Values estimated by a neural network for real and hypothetical materials (not simulated directly)

- rhombohedral PbAl₂O₄(10-110) surface (R-3c), from the bulk band edges: ML-r²SCAN valence band maximum below the vacuum level 6.82 eV
- cubic Na₂Se(110) on ε-GaSe(0001): ML-r2SCAN+rVV10 (remark: this method failed a lab check) separation work 0.24 J/m2
- amorphous As16Si84: an ML model of a learned potential density ρ 3.84 g/cc
- monoclinic SrNi₂(PO₄)₂·2H₂O (C2/m): ML-HSE electronic contribution to the dielectric constant 2.86
- monoclinic Mg₃O(SO₄)₂ (P2₁/m): ML-GW (G0W0@r2SCAN) predicted band gap 9.23 eV
- tetragonal HfRuB₄ (P-4): ML-r²SCAN plasma energy 2.80 eV
- orthorhombic Au₃P(102) surface (Pnma): ML-r²SCAN work function 5.11 eV
- Ca2AlGa2Ge (Imm2): ML-r²SCAN predicted band gap 0.00 eV
- tetragonal CeCu₂Sn₂(100) surface (P4/nmm): ML-r²SCAN surface energy σ 0.99 J/m2
- amorphous Co56Ti21B16Ge7 oxide: ML-r²SCAN (remark: a learned potential made the glass) static dielectric constant 13.4
- amorphous In70Si21Ge9 oxide: ML-r2SCAN+rVV10 (remark: a learned potential made the glass) formation energy -2.05 eV atom⁻¹
- amorphous Ge₂₁In₃₈S₄₁: ML-r2SCAN with HSE06's shift (remark: a learned potential made the glass; this method failed a lab check) predicted Tauc gap 0.64 eV